Output of a DFT surrogate for known or invented materials:

ML-RPBE run on tetragonal BaMn2As2 (barium manganese arsenide) in I4/mmm, No. 139, (110) facet finished: adsorption energy of CO by RPBE = -0.52 eV
ML-r2SCAN meta-GGA run on triclinic Ge3O11Sr5 in P-1, No. 2 (remark: without LO-TO splitting) finished: highest zone-center phonon = 828 cm-1
ML-r2SCAN on a learned potential's paths run on hexagonal PSb in P63mc, No. 186, phosphorus vacancy migration, ion charge: -3, path: the easiest finished: migration barrier = 0.76 eV
ML-r2SCAN meta-GGA run on orthorhombic TlBiO3 (thallium bismuth oxide) in Cmcm, No. 63, (010) facet finished: surface energy = 0.50 J/m2
ML-r2SCAN meta-GGA run on tetragonal TiAl2Si (titanium aluminum silicide) in I4/mmm, No. 139, (001) facet finished: surface energy = 1.56 J/m2
ML-HSE06 with spin–orbit coupling run on Ge1−xSnx (x = 0.09375)–AlAs heterointerface on a (001) GaAs substrate (remark: this method failed a lab check) finished: electron barrier from the first layer into the second = 0.05 eV
ML-r2SCAN meta-GGA run on hexagonal Ti37S40 (titanium sulfide) in P-6m2, No. 187 finished: resistivity at 300 K = 91 μΩ cm
ML-DFT (PBEsol) run on monoclinic KLaS2 (potassium lanthanum sulfide) in C2/c, No. 15 finished: shear modulus = 23.1 GPa
ML-HSE06 with spin–orbit coupling run on InxAl1−xN (x = 0.375)–In0.125Al0.25Ga0.625N heterointerface on a (0001) GaN substrate (remark: this method failed a lab check) finished: hole barrier from the first layer into the second = 0.09 eV
ML-r2SCAN+U run on monoclinic Ga2CrCoO6 (gallium chromium cobalt oxide) in C2/c, No. 15, (001) facet, from the bulk band edges finished: ionization potential = 6.45 eV
ML-r2SCAN meta-GGA run on orthorhombic BaHf2N3 (barium hafnium nitride) in Immm, No. 71 finished: plasma frequency = 3.10 eV
ML-r2SCAN+rVV10 with HSE06 band edges run on orthorhombic Al4CO4 (010)/cubic Ge (110) heterointerface, fit 4 finished: valence offset (film less substrate) = -3.39 eV
ML-DD-r2SCANH with spin-orbit coupling run on orthorhombic Mg3MnSe4 (magnesium manganese selenide) in Pmn21, No. 31 finished: estimated band gap = 4.29 eV
ML-HSE06 with spin–orbit coupling run on HgxCd1−xS (x = 0.5)–In0.0625Al0.9375As0.5Sb0.5 heterointerface on a (001) InP substrate (remark: this method failed a lab check) finished: electron barrier from the first layer into the second = 1.36 eV
ML-r2SCAN meta-GGA run on cubic Gd-Ti-Cd-Ir compound Gd16TiCd3Ir4 in F-43m, No. 216 finished: plasma frequency = 1.29 eV
ML-r2SCAN meta-GGA run on WP2/AlN (0001) interface finished: interface energy = 2.44 J/m²
ML-r2SCAN meta-GGA run on hexagonal Lu2PtSi3 (lutetium platinum silicide) in P6/mmm, No. 191, (10-11) facet finished: surface energy = 1.49 J/m2
ML-r2SCAN+rVV10 run on monoclinic MgCa4Te5 (magnesium calcium telluride) in C2/m, No. 12 finished: estimated band gap = 1.96 eV
ML-HSE06 hybrid DFT run on La2GaAsS4 in P-3m1, neutral S vacancy, S-rich finished: formation energy = 2.17 eV
ML-r2SCAN with HSE06 band edges run on cubic SrLa2O4 (strontium lanthanum oxide) in Fd-3m, No. 227, zirconium-for-lanthanum substitution (ZrLa), under the most favorable growth conditions for the defect (remark: further charges may be stable) finished: formation energy with Fermi level in mid gap = -0.93 eV
ML-r2SCAN meta-GGA run on Nd2(CN2)3 in C2/m finished: mean linear thermal expansion at 300 K = 8.7 ppm/K
ML-r2SCAN meta-GGA run on cubic Nb in Im-3m, No. 229, dilute Te solute finished: heat of solution from its element = -0.65 eV
ML-r2SCAN meta-GGA run on Y2ZrO5 in C2/c finished: bulk modulus = 147 GPa
ML-r2SCAN+rVV10 with HSE06 band edges run on rhombohedral LaAlO3 (01-12)/tetragonal CuGaS2 (103) heterointerface finished: valence offset (film less substrate) = -1.87 eV